# Predictions of a model fitted to DFT for possibly hypothetical materials (not calculations)

[ML-r2SCAN with HSE06's shift] Al0.61Si0.2B0.19O1.6 glass (remark: a learned potential made the glass; this method failed a lab check): estimated Tauc gap energy ET = 6.3 eV
[ML-r²SCAN] LiNbMoO6(11-20) slab in R3, no. 146: ionization potential = 8.2 eV
[ML-r2SCAN with HSE06 band edges] Ba2Y2O5 in C2/m, Mn on Y's site, in the growth that favours it most (remark: further charges may be stable): defect formation energy with EF halfway between the VBM and CBM = 1.6 eV
[ML-r2SCAN+rVV10] monolayer ZrS3 on Cu(111): unrelaxed work of adhesion = 1.5 J/m²
[ML-r²SCAN] K4Fe9O16 in Cm, no. 8: bulk modulus B0 = 90 GPa
[ML-HSE06 with spin–orbit coupling] interface of In0.25Ga0.75As0.6875Sb0.3125 with Al0.375In0.625As (substrate: Hg0.625Zn0.375S(001)) (remark: this method failed a lab check): conduction band offset of In0.625Al0.375As with respect to In0.25Ga0.75As0.6875Sb0.3125 = 0.1 eV
[an ML model of a dielectric-dependent hybrid with spin–orbit coupling] interface of β-Ga0.5Al1.5O3 with β-Ga0.75Al1.25O3 (substrate: β-Al0.75Ga1.25O3(001)) (remark: this method failed a lab check): conduction band offset of β-Al1.25Ga0.75O3 with respect to β-Al1.5Ga0.5O3 = -0.2 eV
[ML-PBEsol+U] Ca6NbO8 in Fm-3m, no. 225 (remark: without LO-TO splitting): top zone-centre optical mode = 582 cm⁻¹
[ML-GGA-PBEsol] SrTm2O4 in Cmcm: shear modulus G = 70 GPa
[ML-HSE] Hf3Sn2Se8 in P21/c, (110) surface, from the bulk band edges: ionization potential = 5.4 eV
[ML-r²SCAN] Nb4CuSi(221) slab in P4/mcc, no. 124: γ_surf = 2.5 J/m²
[ML-r2SCAN+rVV10 with HSE06 band edges] Au(001)/GeO2(0001) (quartz structure): electron injection barrier = 0.6 eV